These calculated values have been blurred a little, so none is exact.

For reference, the approximate r2SCAN partitioning energy (bulk AlAs minus bulk GaAs) for Be replacing Al or Ga at the interface of AlAs grown on GaAs(001) (1.56 x 10^14 cm^-2) is 0.38 eV.
Evaluating the metastable (2-/1-) charge transition level above the VBM for Hf on La's site next to Si on La's site in hexagonal La2O3 (P-3m1) (remark: Hf_La–Si_La(-2) has rearranged away from the named sites; the host may rearrange around Hf_La–Si_La(-2)) with approximate r2SCAN gives about 3.75 eV.
For reference, the approximate r2SCAN dopant energy at the interface relative to that in bulk GaAs for interstitial Cu at the Al0.5Ga0.5As/GaAs(001) interface (1.56 x 10^14 cm^-2) is -0.2 eV.
Our approximate r2SCAN estimate of the migration barrier for 3D diffusion for S_i diffusion in calcium difluoride (CaF2) (Fm-3m, fluorite-type, q=+2) is 1.5 eV.
Within the approximate HSE06 (VASP, unrelaxed) approximation, the energy change on segregation from the bulk for As for Si in plane 3 (site 2, with 2 Ge and 2 Si as neighbours) at a contact of amorphous Ti0.50(Si,Ge)0.50 on Si0.5Ge0.5, sample 12 takes the value about -0.74 eV.
With approximate r2SCAN, the migration barrier for 3D diffusion for vacancy-assisted diffusion of substitutional Se on As sites in aluminium arsenide (AlAs) (q=+2) (remark: The guest and the vacancy have formal charges of one sign, so they may repel, and be kept together only by the definition) is about 2.22 eV.
We consider Li_Ga–Al_Ga in gallium mononitride (GaN), for which the approximate HSE06 binding energy Eb for Al_Ga^0 + Li_Ga^1+ -> (Al_Ga-Li_Ga)^1+ (energy cost of separating the pair) is about -0.49 eV.
Using approximate r2SCAN, we find that the rigid work of separation for crystalline Ir3Sc on an amorphous hafnium oxide substrate, with 2 O/nm² at the interface (remark: a learned potential made the glass) is 3.79 J m-2.
